Approximate values: calculated results with some random noise added.

For a bilayer with WSeTe on top of MoSSe (remark: this method failed a lab check: barrier for holes), the approximate r2SCAN+rVV10 with HSE06 band edges barrier height for holes going from MoSSe to WSeTe is -1.00 eV.
For the barrier height for holes going from GeSe to GaSe of a bilayer with GaSe on top of GeSe (remark: this method failed a lab check: barrier for holes), approximate r2SCAN+rVV10 with HSE06 band edges yields about 1.00 eV.
The approximate r2SCAN+rVV10 with HSE06 band edges functional places the barrier height for holes going from MgPSe₃ to WS₂ for a bilayer with WS₂ on top of MgPSe₃ (remark: this method failed a lab check: barrier for holes) at -0.63 eV.
We report the approximate r2SCAN+rVV10 with HSE06 band edges barrier height for holes going from Mo₀.₅W₀.₅Se₂ to Sb₂Te₃ for a bilayer with Sb₂Te₃ on top of Mo₀.₅W₀.₅Se₂ (remark: this method failed a lab check: barrier for holes) as -0.5 eV.
The approximate r2SCAN+rVV10 with HSE06 band edges result for the barrier height for holes going from HfS₂ to SrFI of a bilayer with SrFI on top of HfS₂ (remark: this method failed a lab check: barrier for holes) is 0.43 eV.
For reference, the approximate r2SCAN+rVV10 with HSE06 band edges barrier height for holes going from WSeS to BiITe for a bilayer with BiITe on top of WSeS (remark: this method failed a lab check: barrier for holes) is 0.2 eV.
What does approximate r2SCAN+rVV10 with HSE06 band edges give for the barrier height for holes going from MgAl₂S₄ to MoS₂ of a bilayer with MoS₂ on top of MgAl₂S₄ (remark: this method failed a lab check: barrier for holes)? about 0.51 eV.
At the approximate r2SCAN+rVV10 with HSE06 band edges level, the barrier height for holes going from MoSi₂N₄ to CdPSe₃ for a bilayer with CdPSe₃ on top of MoSi₂N₄ (remark: this method failed a lab check: barrier for holes) is 0.4 eV.
Property: barrier height for holes going from MoSeTe to In₂Se₃-tet; system: a bilayer with In2Se3-tet on top of MoSeTe (remark: this method failed a lab check: barrier for holes); approximate r2SCAN+rVV10 with HSE06 band edges value: 0.38 eV.
The barrier height for holes going from PtSSe to PbI₂ that approximate r2SCAN+rVV10 with HSE06 band edges assigns to a bilayer with PbI₂ on top of PtSSe (remark: this method failed a lab check: barrier for holes) is 0.78 eV.
Estimated barrier height for holes going from Bi₂Te₂S to BN for a bilayer with BN on top of Bi₂Te₂S (remark: this method failed a lab check: barrier for holes) (approximate r2SCAN+rVV10 with HSE06 band edges): about 0.73 eV.
If approximate r2SCAN+rVV10 with HSE06 band edges is used for HfSSe on Mo0.5W0.5Se2 (remark: this method failed a lab check: barrier for holes), the resulting barrier height for holes going from Mo₀.₅W₀.₅Se₂ to HfSSe is 1.18 eV.
Q: What is the approximate r2SCAN+rVV10 with HSE06 band edges barrier height for holes going from SnSe₂ to WSeTe for a bilayer with WSeTe on top of SnSe₂ (remark: unreliable, as it has next to no gap; this method failed a lab check: barrier for holes)? A: about -1.60 eV.
In this work, the barrier height for holes going from PdS₂ to AlOCl for a bilayer with AlOCl on top of PdS₂ (remark: this method failed a lab check: barrier for holes) at the approximate r2SCAN+rVV10 with HSE06 band edges level is about 2.46 eV.
The approximate r2SCAN+rVV10 with HSE06 band edges value of the barrier height for holes going from PtTeS to MoSi₂N₄ for MoSi2N4 on PtTeS (remark: this method failed a lab check: barrier for holes) is about -0.3 eV.
Method: approximate r2SCAN+rVV10 with HSE06 band edges; property: barrier height for holes going from PdS₂ to HfSeS; structure: HfSeS on PdS2 (remark: this method failed a lab check: barrier for holes); value: -0.71 eV.
This section concerns a bilayer with ScOBr on top of In2Se3-tet (remark: this method failed a lab check: barrier for holes), whose barrier height for holes going from In₂Se₃-tet to ScOBr in approximate r2SCAN+rVV10 with HSE06 band edges is 2.32 eV.
